ML estimates for known or invented materials (not calculations).

With ML-r2SCAN+rVV10 with HSE06 band edges, we obtain for Mg on Al's site in InAlTe3 (space group Cc) (remark: further charges may be stable) a transition level ε(0/−1) measured from the VBM of 0.13 eV.